## cubic GaAs (110)/cubic Si (100)
ML-r²SCAN+rVV10 with HSE06 band edges results
valence-band edge of GaAs above that of Si: 0.0 eV